Surrogate-model predictions for known or invented materials (not simulated directly).

cubic Cd3Ga6P8 (space group No. 212)
functional: ML-DFT (r2SCAN)
m*_DOS,h: 2.11 m_0

Sr16CdNi7W8O48 (space group I4/m)
functional: ML-r2SCAN+U
m*_DOS,h: 5.8 m_0

trigonal Ca8Cd4As3P5 (space group No. 164)
functional: ML-DFT (r2SCAN)
m*_DOS,h: 0.75 m_0

tetragonal Ga2AlAs3 (space group No. 119)
functional: ML-r2SCAN+rVV10
m*_DOS,h: 1.19 m_0

triclinic C12H23NbO4 (space group No. 2)
functional: ML-r2SCAN+rVV10
m*_DOS,h: 11.5 m_0

monoclinic BaAlIO6 (space group No. 4)
functional: ML-DFT (r2SCAN)
m*_DOS,h: 9.6 m_0

rhombohedral Na8Al6Si6O25 (space group No. 146)
functional: ML-DFT (r2SCAN)
m*_DOS,h: 17.2 m_0

rhombohedral K8Eu2Mg5ZnF24 (space group No. 161)
functional: ML-DFT (r2SCAN)
m*_DOS,h: 40 m_0

triclinic P2XeF14 (space group No. 2)
functional: ML-r2SCAN+rVV10
m*_DOS,h: 21.9 m_0

monoclinic GaNSeI3 (space group No. 14)
functional: ML-r2SCAN+rVV10
m*_DOS,h: 4.3 m_0

CaZnF4 (space group Cmc21)
functional: ML-DFT (r2SCAN)
m*_DOS,h: 8.9 m_0

Cs3RbNb2Br4Cl8 (space group P42/mmc)
functional: ML-r2SCAN+rVV10
m*_DOS,h: 6.9 m_0

orthorhombic CsRbAu2Se2 (space group No. 38)
functional: ML-r2SCAN+rVV10
m*_DOS,h: 1.14 m_0

monoclinic Li4MgGe2Se6 (space group No. 5)
functional: ML-DFT (r2SCAN)
m*_DOS,h: 2.66 m_0

tetragonal Zn2NCl (space group No. 122)
functional: ML-DFT (r2SCAN)
m*_DOS,h: 4.8 m_0

Sc2MnFe2CoO8 (space group C2/m)
functional: ML-r2SCAN+U
m*_DOS,h: 4.6 m_0

C12H12F4N2O2U (space group P-1)
functional: ML-r2SCAN+rVV10
m*_DOS,h: 11.6 m_0

triclinic SrCS3 (space group No. 2)
functional: ML-DFT (r2SCAN)
m*_DOS,h: 2.60 m_0

monoclinic Sr6Mn7Sn3Ge3O27 (space group No. 4)
functional: ML-r2SCAN+U+rVV10
m*_DOS,h: 6.6 m_0

orthorhombic TiCoAs2O7 (space group No. 19)
functional: ML-r2SCAN+U
m*_DOS,h: 12.1 m_0

monoclinic TaIrS4 (space group No. 8)
functional: ML-r2SCAN+rVV10
m*_DOS,h: 2.69 m_0

triclinic Rb2PtTeO6 (space group No. 2)
functional: ML-DFT (r2SCAN)
m*_DOS,h: 12.0 m_0

monoclinic Li2CuO3 (space group No. 12)
functional: ML-hybrid DFT (HSE06)
m*_DOS,h: 4.1 m_0

triclinic Li4LuZn3Bi3F22 (space group No. 2)
functional: ML-DFT (r2SCAN)
m*_DOS,h: 9.2 m_0